Neural-network predictions for known or invented materials:

formula; symmetry; functional; resistivity ρ at 300 K [micro-ohm cm]
Ti19N20 (titanium nitride); Pmmm, #47; ML-r²SCAN; 34.1
BiPtP (bismuth platinum phosphide); P2_13, #198; ML-r²SCAN; 36.7
Nb4AgC2 (niobium silver carbide); Cmcm, #63; ML-GGA-PBEsol; 49
Dy2Hf7Ga26Cu12 intermetallic; Immm, #71; ML-PBEsol+SOC; 37.7
SrCo2Tc9 intermetallic; P6/mmm, #191; ML-r²SCAN; 87
Sr2Ir3Ge (strontium iridium germanide); R-3m, #166; ML-r²SCAN; 45.0
HoLuAl intermetallic; Pnma, #62; ML-r²SCAN; 80
La3Rh7Pt2; R-3m; ML-r²SCAN; 62
Ba3Ga3Ag4Au intermetallic; I4/mcm, #140; ML-r²SCAN; 88
Ba8Sm3Ga2Si2Ge3; Immm, #71; ML-r²SCAN; 235
BaIrHg intermetallic; P2_13, #198; ML-r²SCAN; 71
Zr4Mo5C9; P-6m2; ML-r²SCAN; 51
YScNiTe (yttrium scandium nickel telluride); Cmcm, #63; ML-r²SCAN; 76
Mo3Ge2; Pnma; ML-PBEsol+SOC; 83
ScPd2Al intermetallic; Fm-3m, #225; ML-r²SCAN; 19.0
Sc5VZn4 intermetallic; C2/m, #12; ML-r²SCAN; 101
DyMoB4 (dysprosium molybdenum boride); P6/mmm, #191; ML-r²SCAN; 15.3
ordered Ba0.5Sr0.5Co2; P-3m1, #164; ML-GGA-PBEsol; 36.2
ordered Al0.5Ga0.5SiPd; Pmna, #53; ML-r²SCAN; 18.4
YNiSi (yttrium nickel silicide); Pnma, #62; ML-r²SCAN; 45.0
PdSI; P4_2/mmc, #131; ML-r²SCAN; 42.6
Ba8Mg3AgO4; P21/c; ML-r²SCAN; 128
Mn4GaGeC2; P-6m2; ML-r²SCAN; 43.0
Ba2MgZn4In4Ge2; Amm2, #38; ML-r²SCAN; 43.6
HfTa3Ga2 intermetallic; P4/mmm, #123; ML-r²SCAN; 27.4
ordered TmSi0.125Sn0.875Ni; P4/mmm, #123; ML-r²SCAN; 43.8
Ti2Ge2N5; P-3m1, #164; ML-r²SCAN; 57
Er3Sc2Ga3Pt intermetallic; Pnma, #62; ML-r²SCAN; 142
Zr2CSb; P63/mmc; ML-GGA-PBEsol; 22.5
Nb2Se (niobium selenide); P4/nmm, #129; ML-r²SCAN; 140
YIr intermetallic; Pm-3m, #221; ML-PBEsol+SOC; 6.8
Ca2TaTiSi2 (calcium tantalum titanium silicide); P-4m2, #115; ML-GGA-PBEsol; 46.2